# Estimates from a network trained on simulations for known or invented materials (not simulated directly)

When Zn3WO6 (R-3) is calculated with ML-r2SCAN+U, the modulus of rigidity is 51 GPa. When a-Se0.37S0.36As0.15Ge0.12 is calculated with ML-r2SCAN+rVV10 (remark: a learned potential made the glass), the density is 3.49 g/cm³. When Fe5Ni4 (I4/mmm) is calculated with ML-GGA-PBEsol, the resistivity ρ at 300 K is 3.47 uOhm cm. We ran ML-HSE on a Rb8Si3SnTe8Se4(101) slab (C2/m) (from the bulk band edges) and found that its E_vac − E_VBM is 4.70 eV. When V_Sn in MnSnAsP (I212121) is calculated with ML-HSE (remark: further charges may be stable), the (0/1+) CTL above the VBM is 0.27 eV. We ran ML-r²SCAN on a HfGeS4(112) slab (C2/m) and found that its E_surf is 0.20 J/m2. We ran ML-r²SCAN on a Pt3Cu gate on a-Al2O3 (remark: a learned potential made the glass; this method failed a lab check) and found that its effective work function of the metal on the dielectric is 5.16 eV. We ran ML-r²SCAN on amorphous Mg49Si45Ti6 oxide (remark: a learned potential made the glass) and found that its energy of formation is -2.95 eV/atom. We ran ML-GGA-PBEsol on a Ga3Al10O17(100) slab (P-42m) and found that its work function φ is 4.16 eV. When LiAs(PO4)2 (C2/m) is calculated with ML-r²SCAN, the incompressibility is 65 GPa. When an AgCaNbO4(021) slab (P21/c) (from the bulk band edges) is calculated with ML-r²SCAN, the E_vac − E_VBM is 5.55 eV. We ran ML-r²SCAN on a dilute Sr impurity in aluminum (Al) and found that its dissolution energy from the elemental solute is 1.71 eV. When an Yb/AlN(10-10) Schottky contact is calculated with ML-r²SCAN, the interfacial energy σ is 1.29 J/m2. We ran ML-HSE on a Sr6SnO8(100) slab (Fm-3m) (from the bulk band edges) and found that its E_vac − E_VBM is 5.00 eV. When Ga on Ge's site in Be2Ge2As3P (C2) is calculated with ML-HSE (remark: further charges may be stable), the (1-/0) CTL above the VBM is 0.02 eV. We ran ML-r2SCAN with HSE06's shift on amorphous Al84Si10Sr6 oxide (remark: a learned potential made the glass; this method failed a lab check) and found that its predicted Eg (Tauc) is 5.67 eV. We ran ML-r2SCANh on CuHg2BTe4 (I-42m) and found that its static dielectric constant ε0 is 17.7. We ran ML-r2SCAN+U on Li4FeAl3O8 (P1) and found that its effective mass of holes is 11.2 m₀. When the junction between KTaO3 and BiAl0.25Sc0.75O3 grown on LSAT(001) is calculated with an ML model of a dielectric-dependent hybrid + SOC (remark: this method failed a lab check), the conduction band step from KTaO3 to BiAl0.25Sc0.75O3 is 0.70 eV. When the junction between In0.5Ga0.5As and Cd0.3125Mg0.6875S0.4375Se0.5625 grown on InP(110) is calculated with ML-HSE06 + SOC (remark: this method failed a lab check), the conduction band step from In0.5Ga0.5As to Cd0.3125Mg0.6875S0.4375Se0.5625 is 0.62 eV. When sodium hexafluorochromate(III) (Na3CrF6) (R3m) is calculated with ML-HSE, the electronic dielectric constant is 1.94. We ran ML-r2SCAN+rVV10 with HSE06 band edges on Fm-3m Ir(110) on P-1 Bi4O7(110) (remark: this method failed a lab check) and found that its n-SBH is 0.59 eV. We ran ML-r2SCAN+rVV10 with HSE06 band edges on a Ba2TiSi2O8(100)/La2O2S(0001) stack and found that its valence band step from La2O2S to Ba2TiSi2O8 is -2.06 eV. When the junction between β-AlIn0.5Ga0.5O3 and β-AlGaO3 grown on β-Al0.75Ga1.25O3(−201) is calculated with an ML model of a dielectric-dependent hybrid + SOC (remark: this method failed a lab check), the valence band step from β-AlGaO3 to β-AlIn0.5Ga0.5O3 is 0.52 eV.